Rough figures, taken from calculations and perturbed at random.

For substitutional Se on Ge or Si sites at the Si0.5Ge0.5/Si(110) interface (at a coverage of 0.6 × 10¹⁴ atoms cm⁻²) (remark: the alloy is an ordered stand-in), the approximate r2SCAN E(impurity at interface) − E(impurity in bulk Si) is 0.04 eV.
Approximate r2SCAN puts the energy to transfer the dopant from the In0.25Ga0.75As interior to the interface for In0.25Ga0.75As on GaAs(001) with H incorporated interstitially at the interface (at a coverage of 1.56 × 10¹⁴ atoms cm⁻²) at 0.10 eV.
The short answer is that the approximate r2SCAN energy to transfer the dopant from the In0.25Ga0.75As interior to the interface for substitutional Si on the Ga or In site at the In0.25Ga0.75As/GaAs(001) heterointerface (at a coverage of 0.78 × 10¹⁴ atoms cm⁻²) is about -0.02 eV.
Approximate r2SCAN energy to transfer the dopant from the InP interior to the interface for substitutional N on the As or P site at the In0.5Al0.5As/InP(001) heterointerface (at a coverage of 0.72 × 10¹⁴ atoms cm⁻²): about -0.4 eV.
When N in place of Ge or Si at the interface of Si0.5Ge0.5 on Si(001) (1.69×10¹⁴ per cm²) (remark: another sort of site lies lower; the alloy is an ordered stand-in) is treated with approximate HSE06, the energy to transfer the dopant from the Si0.5Ge0.5 interior to the interface is -0.27 eV.
For the energy to transfer the dopant from the Si0.75Ge0.25 interior to the interface for interstitial H at the Si0.75Ge0.25/Si(001) interface (at a coverage of 1.69 × 10¹⁴ atoms cm⁻²) (remark: the alloy is an ordered stand-in), the approximate r2SCAN value is about 0.0 eV.
